Machine-learning estimates, not calculations

ML-estimated HSE06 run on 4H-SiC, N atom occupying a C lattice site neighboring a Ru atom occupying a C lattice site finished: pairing energy (N_{C}⁺¹ + Ru_{C}⁻¹ + e⁻ -> (N_{C}–Ru_{C})⁻¹, positive = bound) = 0.85 eV
surrogate HSE06 run on HfO₂ in #29, Si atom occupying a Hf lattice site neighboring an interstitial Ni atom finished: pairing energy (Si_{Hf}⁰ + Niᵢ⁺¹ -> (Si_{Hf}–Niᵢ)⁺¹, positive = bound) = 1.26 eV